Estimated by a model fitted to DFT

| crystal | symmetry | case | theory | remark | result |
|---|---|---|---|---|---|
| monoclinic HfO₂ | - | Ni interstitial next to a Sr-for-Hf substitution | ML-DFT-HSE06 | - | binding energy (positive if they attract) (between neutral defects) 4.55 eV |
| cubic Y₂O₃ | - | Ti-for-Y substitution next to a N-for-O substitution | ML-estimated DFT-HSE06 | - | binding energy (positive if they attract) (Fermi level at mid-gap) 1 eV |
| 3C-SiC | - | Ta–vacancy pair moving on the Si sublattice, charge state -1 | ML-predicted DFT-HSE06 | - | migration barrier 4.64 eV |
| bixbyite In2O3 | Ia-3 | Re on In's site next to Sn on In's site | ML-predicted DFT-HSE06 | shallow levels aren't counted | transition level above valence band (+5/+4) 0.92 eV |
| diamond cubic Si | Fd3̄m | substitutional Zn atom next to a substitutional Hf atom | ML-predicted DFT-HSE06 | shallow levels aren't counted | transition level below conduction band (0/-1) 0.6 eV |
| C | Fd3̄m | Be interstitial next to a substitutional Be atom | ML-estimated DFT-HSE06 | - | binding energy (positive if they attract) (Be_C(-1) + Be_i(+1) → Be_C–Be_i(0)) 3.51 eV |
| corundum (Al₂O₃) | - | Ti-for-Al substitution next to a Te-for-O substitution | ML-predicted DFT-HSE06 | shallow levels aren't counted | transition level above valence band (+1/0) 4.33 eV |
| antiferrodistortive SrTiO₃ | - | Nb-for-Ti substitution next to a Ge-for-Ti substitution | estimated DFT-HSE06 | - | binding energy (positive if they attract) (between neutral defects) -0.11 eV |
| anatase (TiO₂) | - | Mn interstitial next to an In-for-Ti substitution | surrogate DFT-HSE06 | - | binding energy (positive if they attract) (In_Ti(-1) + Mn_i(0) → In_Ti–Mn_i(-1)) 0.15 eV |
| quartz-type GeO₂ | - | Cu interstitial next to a Ta-for-Ge substitution | ML-predicted DFT-HSE06 | - | binding energy (positive if they attract) (Ta_Ge(+1) + Cu_i(+2) → Ta_Ge–Cu_i(+3)) -1.07 eV |
| quartz (SiO₂) | P3₂21 | Li interstitial next to a Fe-for-Si substitution | ML-predicted DFT-HSE06 | shallow levels aren't counted | transition level above valence band (0/-2) 7.36 eV |
| diamond-cubic Ge | - | K interstitial next to a substitutional Zn atom | ML-DFT-HSE06 | - | binding energy (positive if they attract) (Zn_Ge(-2) + K_i(+1) → Zn_Ge–K_i(-1)) 0.71 eV |
| 2H-WS₂ | P6₃/mmc | Co interstitial next to a Si-for-W substitution | ML-predicted DFT-HSE06 | - | binding energy (positive if they attract) (Si_W(-2) + Co_i(+1) → Si_W–Co_i(-1)) 1.35 eV |
| zinc-blende SiGe | F-43m | Au on Si's site next to C on Si's site, an ordered alloy | estimated DFT-HSE06 | - | binding energy (positive if they attract) (Au_Si(-1) + C_Si(0) → Au_Si–C_Si(-1)) 0.23 eV |
| monoclinic ZrO2 | P21/c | In on Zr's site next to Nb on Zr's site | surrogate DFT-HSE06 | - | binding energy (positive if they attract) (In_Zr(-1) + Nb_Zr(0) → In_Zr–Nb_Zr(-1)) 0.07 eV |
| B1 MgO | - | Li interstitial next to a Lu-for-Mg substitution | surrogate DFT-HSE06 | shallow levels aren't counted | transition level below conduction band (+2/+1) 0.68 eV |
| beta-Ga₂O₃ | C2/m | Cu interstitial next to a Cd-for-Ga substitution | ML-estimated DFT-HSE06 | shallow levels aren't counted | transition level above valence band (+2/+1) 0.32 eV |
| hafnon (HfSiO₄) | - | Co interstitial next to a Na-for-Hf substitution | estimated DFT-HSE06 | - | binding energy (positive if they attract) (Na_Hf(-3) + Co_i(0) → Na_Hf–Co_i(-3)) 0.64 eV |
| Ca1 F2 | Fm3̄m | Y-for-Ca substitution next to a Si-for-Ca substitution | ML-DFT-HSE06 | - | binding energy (positive if they attract) (Si_Ca(-2) + Y_Ca(+1) → Si_Ca–Y_Ca(-1)) 1.35 eV |
| h-BN | P6₃/mmc | Na interstitial next to a C-for-N substitution | surrogate DFT-HSE06 | - | binding energy (positive if they attract) (C_N(-1) + Na_i(+1) → C_N–Na_i(0)) 1.63 eV |
| zinc-blende GaAs | F-43m | Ag on Ga's site next to Ba on Ga's site | estimated DFT-HSE06 | shallow levels aren't counted | transition level below conduction band (-2/-3) 0.34 eV |
| rhombohedral YOF | - | Mn–vacancy pair moving on the Y sublattice, charge state -3 | ML-DFT-HSE06 | - | migration barrier 2.92 eV |
| wurtzite GaN | P63mc | vacancy of N next to interstitial C | surrogate DFT-HSE06 | shallow levels aren't counted | transition level below conduction band (+3/+2) 2.72 eV |
| zircon-type ZrSiO₄ | - | Br–vacancy pair moving on the O sublattice, charge state +1 | surrogate DFT-r2SCAN | - | migration barrier 4.14 eV |